formula	method	remark	E$_c$ − E$_F$ at the interface [eV]
TiN(100)/Zn$_2$SnO$_4$(101) [spinel (111)]	ML-r2SCAN+rVV10 with HSE06 band edges	this method failed a lab check	-0.33
PtCoO$_2$(0001)/SrF$_2$(111)	ML-r2SCAN+rVV10 with HSE06 band edges	this method failed a lab check	2.97
WC(11$\bar{2}$0)/Cu$_2$MgSiSe$_4$(010)	ML-r2SCAN+rVV10 with HSE06 band edges	this method failed a lab check	1.16
TiN(100)/MgAl$_2$O$_4$(110)	ML-r2SCAN+rVV10 with HSE06 band edges	this method failed a lab check	2.64
Fm-3m TaN(100) on Fm-3m CaSe(100)	ML-r2SCAN+rVV10 with HSE06 band edges	this method failed a lab check	0.44
W$_2$C(101)/BeTe(110)	ML-r2SCAN+rVV10 with HSE06 band edges	this method failed a lab check	1.40
Fe$_3$Si(111)/monoclinic HfZrO$_4$(001) [ferroelectric hafnia (100)]	ML-r2SCAN+rVV10 with HSE06 band edges	this method failed a lab check	1.50
LaNi$_2$(100)/cubic ZrO$_2$(111), fit 2	ML-r2SCAN+rVV10 with HSE06 band edges	this method failed a lab check	0.81
TiSi(210)/Li$_2$PdO$_2$(001)	ML-r2SCAN+rVV10 with HSE06 band edges	this method failed a lab check	0.97
HfIr$_3$(110)/AlTaO$_4$(010)	ML-r2SCAN+rVV10 with HSE06 band edges	this method failed a lab check	1.05
Hf$_5$Si$_3$(0001)/SrZn$_2$As$_2$(0001), fit 2	ML-r2SCAN+rVV10 with HSE06 band edges	this method failed a lab check	0.45
Pd$_7$Se$_4$(010)/CaP(10$\bar{1}$0)	ML-r2SCAN+rVV10 with HSE06 band edges	this method failed a lab check	0.66
Fm-3m Au(100) on I-42m Cu2HgGeS4(001)	ML-r2SCAN+rVV10 with HSE06 band edges	this method failed a lab check	0.21
Pt(111)/MgO(100)	ML-r2SCAN+rVV10 with HSE06 band edges	this method failed a lab check	4.32
Pd$_2$Si(0001)/MgSb$_2$O$_6$(101)	ML-r2SCAN+rVV10 with HSE06 band edges	this method failed a lab check	0.16
LuPd(110)/In$_6$S$_7$(001)	ML-r2SCAN+rVV10 with HSE06 band edges	this method failed a lab check	-0.01
P4/mmm PdHg(111) on C2/m As2Te3(201)	ML-r2SCAN+rVV10 with HSE06 band edges	this method failed a lab check	0.19
P-6m2 WN(0001) on Fd-3m MgRh2O4(100)	ML-r2SCAN+rVV10 with HSE06 band edges	this method failed a lab check	1.80
P63/mmc Ti2AlC(0001) on Pnma PbCl2(001), fit 4	ML-r2SCAN+rVV10 with HSE06 band edges	this method failed a lab check	0.90
Co$_2$Si(100)/MgSb$_2$O$_6$(001)	ML-r2SCAN+rVV10 with HSE06 band edges	this method failed a lab check	0.62
P63/mmc Hf(0001) on Pbcm PbO(100)	ML-r2SCAN+rVV10 with HSE06 band edges	this method failed a lab check	0.49
PtCoO$_2$(0001)/Zn$_2$PN$_3$(100)	ML-r2SCAN+rVV10 with HSE06 band edges	this method failed a lab check	2.17
P63/mmc Ti(10-10) on Immm CsS(011)	ML-r2SCAN+rVV10 with HSE06 band edges	this method failed a lab check	1.34
Ag$_2$F(01$\bar{1}$1)/InF$_3$(01$\bar{1}$2)	ML-r2SCAN+rVV10 with HSE06 band edges	this method failed a lab check	0.86
Fm-3m Ag(111) on Pnma SnSe(100)	ML-r2SCAN+rVV10 with HSE06 band edges	this method failed a lab check	0.24
Hf$_3$AlN(010)/Ba$_2$ZnAs$_2$(010)	ML-r2SCAN+rVV10 with HSE06 band edges	this method failed a lab check	0.12
Pt(110)/AlSb(110)	ML-r2SCAN+rVV10 with HSE06 band edges	this method failed a lab check	1.02
Ag$_3$Sn(100)/BaO(100)	ML-r2SCAN+rVV10 with HSE06 band edges	this method failed a lab check	1.30
CuAl$_2$(110)/AlInAs$_2$(112) [zincblende (110)], fit 2	ML-r2SCAN+rVV10 with HSE06 band edges	this method failed a lab check	0.60
ZrSi$_2$(001)/BaCO$_3$(001)	ML-r2SCAN+rVV10 with HSE06 band edges	this method failed a lab check	2.61
P213 PtAl(110) on I-42d CaGeN2(001)	ML-r2SCAN+rVV10 with HSE06 band edges	this method failed a lab check	2.30
Ti$_3$AlN(100)/Mg$_3$NF$_3$(100)	ML-r2SCAN+rVV10 with HSE06 band edges	this method failed a lab check	1.78